Task: estimate the ML-r2SCAN+rVV10 result for Y6Ge2AsTe3 [C2/m].
Answer: reflectance at a wavelength of 550 nm 34.4 %